Output of a DFT surrogate for materials that may not exist:

Pb(OH)Cl in C2/m, S on O's site, in the growth that favours it most by ML-r2SCAN+rVV10 with HSE06 band edges (remark: further charges may be stable) → formation energy with Fermi level in mid gap 1.8 eV
In4AsP3 in P-43m, Cu in an interstitial position by an ML model of the study of a defect (r2SCAN+rVV10, against HSE06's band edges) (remark: further charges may be stable) → defect's formation energy in mid-gap, under the growth that favours it 1.0 eV